{"formula": "Mg₁₆Cd₈Se₂₁S₃", "sg": "Cm", "xc": "ML-r2SCAN and r2SCAN+rVV10", "total (electronic + ionic) dielectric constant": 7.4}
{"formula": "Cu₄CdBeSn₂S₈", "sg": "P4̄2m", "xc": "ML-DFT (r2SCAN)", "total (electronic + ionic) dielectric constant": 11.8}
{"formula": "Mn₃AsPO₈", "sg": "P1̄", "xc": "ML-r2SCAN+U, with HSE06's ε∞", "total (electronic + ionic) dielectric constant": 10.1}
{"formula": "Mg3Cu4As2O12", "sg": "C2/m", "xc": "ML-r2SCAN+U and HSE06", "total (electronic + ionic) dielectric constant": 11.1}
{"formula": "Sr₂MnOS₃", "sg": "P2₁", "xc": "ML-DFT (r2SCAN)", "total (electronic + ionic) dielectric constant": 13.2}
{"formula": "Sb2TeS2", "sg": "C2/m", "xc": "ML-r2SCAN and r2SCAN+rVV10", "total (electronic + ionic) dielectric constant": 67}
{"formula": "LaAlTlBO₅", "sg": "P3", "xc": "ML-r2SCANh", "total (electronic + ionic) dielectric constant": 17.3}
{"formula": "Cs₂CaF₄", "sg": "I4/mmm", "xc": "ML-DFT (r2SCAN)", "total (electronic + ionic) dielectric constant": 8.1}
{"formula": "Mg₈Al₁₅RuO₃₂", "sg": "R3̄m", "xc": "ML-r2SCAN and HSE06", "total (electronic + ionic) dielectric constant": 8.3}
{"formula": "La₂O₃", "sg": "P3̄m1", "xc": "ML-DFT-PBEsol", "total (electronic + ionic) dielectric constant": 28.0}
{"formula": "Pr3Si9B36C", "sg": "R3m", "xc": "ML-DFT (r2SCAN)", "total (electronic + ionic) dielectric constant": 11.6}
{"formula": "Rb2Hg2PdBr8", "sg": "C2/m", "xc": "ML-r2SCAN and r2SCAN+rVV10", "total (electronic + ionic) dielectric constant": 8.3}
{"formula": "Rb₂KCo(CN)₆", "sg": "P1̄", "xc": "ML-DFT (r2SCAN)", "total (electronic + ionic) dielectric constant": 4.88}
{"formula": "FeTiO3", "sg": "P21", "xc": "ML-r2SCAN+U and HSE06", "total (electronic + ionic) dielectric constant": 23.1}
{"formula": "ordered Na₃.₅Li₀.₅Sr₃Sn₂N₆", "sg": "P3̄m1", "xc": "ML-r2SCANh", "total (electronic + ionic) dielectric constant": 17.0}
{"formula": "Ba3TiBi3F19", "sg": "Cc", "xc": "ML-DFT (r2SCAN)", "total (electronic + ionic) dielectric constant": 18.6}
{"formula": "Gd6YInO12", "sg": "Ia-3", "xc": "ML-DFT (r2SCAN)", "total (electronic + ionic) dielectric constant": 13.7}
{"formula": "Mg2Nb3V3Zn2O16", "sg": "P21/m", "xc": "ML-DFT (r2SCAN)", "total (electronic + ionic) dielectric constant": 20.9}
{"formula": "Ca₂ScAlTe₅", "sg": "Cmc2₁", "xc": "ML-DFT (r2SCAN)", "total (electronic + ionic) dielectric constant": 18.2}
{"formula": "Sr₂Tb₃Sb₃S₁₄", "sg": "Cmcm", "xc": "ML-DFT (r2SCAN)", "total (electronic + ionic) dielectric constant": 23.1}
{"formula": "SrCa₈Bi₄P₂", "sg": "P4/mmm", "xc": "ML-r2SCAN and r2SCAN+rVV10", "total (electronic + ionic) dielectric constant": 22.1}
{"formula": "Lu₂CuGeO₆", "sg": "P2₁/c", "xc": "ML-hybrid DFT (HSE06)", "total (electronic + ionic) dielectric constant": 16.4}
{"formula": "ordered Al₀.₁₂₅In₀.₁₂₅Ga₀.₇₅N", "sg": "P4/nnc", "xc": "ML-r2SCANh", "total (electronic + ionic) dielectric constant": 9.9}
{"formula": "RbAs₂Sb", "sg": "C2/m", "xc": "ML-r2SCAN and r2SCAN+rVV10", "total (electronic + ionic) dielectric constant": 11.8}
{"formula": "Pb2P2O7", "sg": "Ima2", "xc": "ML-DFT (r2SCAN)", "total (electronic + ionic) dielectric constant": 21.0}
{"formula": "Cr₂UO₆", "sg": "P3̄1m", "xc": "ML-r2SCAN+U and HSE06", "total (electronic + ionic) dielectric constant": 15.7}
{"formula": "Pa₂Zn₂In₂Sn₂Pb₂O₁₉", "sg": "Cc", "xc": "ML-hybrid DFT (HSE06)", "total (electronic + ionic) dielectric constant": 17.5}
{"formula": "HgSe", "sg": "C2/c", "xc": "ML-r2SCAN and r2SCAN+rVV10", "total (electronic + ionic) dielectric constant": 21.8}
{"formula": "BaPb(BO₃)₂", "sg": "R3̄", "xc": "ML-r2SCANh", "total (electronic + ionic) dielectric constant": 11.5}
{"formula": "CsVF6", "sg": "C2/m", "xc": "ML-DFT (r2SCAN)", "total (electronic + ionic) dielectric constant": 6.40}
{"formula": "Rb2La4O4Te3", "sg": "I4/mmm", "xc": "ML-DFT (r2SCAN)", "total (electronic + ionic) dielectric constant": 15.4}
{"formula": "LaCr(BO₃)₂", "sg": "R3̄", "xc": "ML-r2SCAN+U, with HSE06's ε∞", "total (electronic + ionic) dielectric constant": 13.4}